Estimated by a model fitted to DFT

crystal  functional  remark  work of separation W$_{sep}$ [J/m^2]
La$_2$O$_2$Te (103) (I4/mmm)/CsBr (110) (Pm-3m)  estimated r2SCAN+rVV10  -  0.39
KF (100) (Fm-3m)/CaGe$_2$O$_5$ (010) (P-1)  estimated r2SCAN+rVV10  -  0.5
VP (10-10) (P6$_3$/mmc)/LuIr$_2$ (110) (Fd-3m)  estimated r2SCAN+rVV10  -  3.4
TaN (10-10) (P-6m2)/IrP$_3$ (100) (Im-3)  estimated r2SCAN+rVV10  this method failed a lab check: work of separation  0.75
YPt$_3$ (100) (Pm-3m)/Sn (101) (I4$_1$/amd)  estimated r2SCAN+rVV10  -  3.31
NiSb (10-10) (P6$_3$/mmc)/Hf$_5$Si$_3$ (0001) (P6$_3$/mcm)  estimated r2SCAN+rVV10  -  2.77
FeNi$_3$ (110) (Pm-3m)/MnS (100) (Fm-3m)  estimated r2SCAN+rVV10  this method failed a lab check: work of separation  2
Cmcm CaTi2O4(001) on Im-3m Fe(100)  estimated r2SCAN+rVV10  -  2.51
P213 CoSi(100) on I-42m Cu2ZnSiTe4(001)  estimated r2SCAN+rVV10  this method failed a lab check: work of separation  1.58
Ir$_3$Ge$_7$ (100) (Im-3m)/Ni$_3$Sn$_4$ (001) (C2/m)  estimated r2SCAN+rVV10  -  2.11
B$_{13}$C$_2$ (0001) (R-3m)/HfS$_2$ (0001) (P-3m1)  estimated r2SCAN+rVV10  this method failed a lab check: work of separation  1.17
Au (111) bonded to MnP-type IrSi (011)  estimated r2SCAN+rVV10  this method has passed no lab check, and failed one on pairs that react  2.36
Pd$_3$S (001) (Cmcm)/Y$_2$BiO$_2$ (103) (I4/mmm)  estimated r2SCAN+rVV10  -  1.6
PtSi (101) (Pnma)/HfTe$_2$ (0001) (P-3m1)  estimated r2SCAN+rVV10  -  0.66
Zr (10-11) (P6$_3$/mmc)/AgAlTe$_2$ (101) (I-42d)  estimated r2SCAN+rVV10  this method failed a lab check: work of separation  2.09
Fm-3m BaF2(111) on R-3m RbSmSe2(0001)  estimated r2SCAN+rVV10  -  0.24
Ca$_4$Bi$_2$O (001) (I4/mmm)/SiC$_2$N$_4$ (100) (Pn-3m)  estimated r2SCAN+rVV10  -  0.83
V (110) (Im-3m)/Sc$_3$InN (110) (Pm-3m)  estimated r2SCAN+rVV10  -  2.36
Au (001) bonded to rock salt-type HfN (001)  estimated r2SCAN+rVV10  this method has passed no lab check, and failed one on pairs that react  2.82
I4/mcm Co2B(101) on P4/mbm Nb3B2(100)  estimated r2SCAN+rVV10  -  4.79
P63/mmc Cr2AlC(0001) on Pmc21 AlGaN2(010) [wurtzite (10-10)]  estimated r2SCAN+rVV10  this method failed a lab check: work of separation  2.88
Pm-3m ScPt3(111) on I4/mmm NbPd3(112)  estimated r2SCAN+rVV10  -  4.43
VRh$_3$ (100) (Pm-3m)/Ra (110) (Im-3m)  estimated r2SCAN+rVV10  -  2.24
Ni$_3$Sn$_4$ (100) (C2/m)/CrB$_4$ (101) (Pnnm)  estimated r2SCAN+rVV10  -  2.69
Ta (100) (Im-3m)/RbLaSe$_2$ (0001) (R-3m)  estimated r2SCAN+rVV10  this method failed a lab check: work of separation  0.27
TbHg (100) (Pm-3m)/CuCrO$_2$ (1-102) (R-3m)  estimated r2SCAN+rVV10  this method failed a lab check: work of separation  2.45
P4/mbm YB4(001) on Pca21 ZrO2(100)  estimated r2SCAN+rVV10  this method failed a lab check: work of separation  2.19
ZrTe (10-10) (P-6m2)/RbLuO$_2$ (10-14) (R-3m)  estimated r2SCAN+rVV10  this method failed a lab check: work of separation  0.42
BaF$_2$ (111) (Fm-3m)/Si (100) (Fd-3m)  estimated r2SCAN+rVV10  -  0.89
Pd$_5$B$_2$ (100) (C2/c)/SnO$_2$ (100) (P4$_2$/mnm)  estimated r2SCAN+rVV10  this method failed a lab check: work of separation  1.79
V (110) (Im-3m)/BaSnO$_3$ (100) (Pm-3m)  estimated r2SCAN+rVV10  this method failed a lab check: work of separation  4.01
NiAl (110) bonded to antifluorite-type Na$_2$O (111)  estimated r2SCAN+rVV10  this method failed a lab check: a work of adhesion's change between two substrates  0.6